Properties predicted by machine learning for known or invented materials (not calculations)

Calculations on W/Si/Ge-doped Y2O3 glass (14 cation % W, 5 cation % Si and 4 cation % Ge) with ML-r2SCAN (remark: a learned potential made the glass) yield a static relative permittivity of 17.